Q: What does ML-r2SCAN meta-GGA give for a (001)-oriented surface of orthorhombic Ba1 Cl1 Cu1 O2 (Cmcm)?
A: The valence band maximum below the vacuum level is 5.36 eV.

Task: estimate the ML-r2SCAN+rVV10 result for a (100)-oriented surface of orthorhombic MgZnTe2 (magnesium zinc telluride) (Pna21).
Answer: valence band maximum below the vacuum level 5.82 eV

Task: estimate the ML-r2SCAN meta-GGA result for a (110)-oriented surface of tetragonal Ag1 S2 Sc1 Se2 Zr1 (P4122).
Answer: valence band maximum below the vacuum level 5.76 eV

Task: estimate the ML-r2SCAN meta-GGA result for a (110)-oriented surface of tetragonal As1 Ga2 P1 (I-42d).
Answer: valence band maximum below the vacuum level 5.36 eV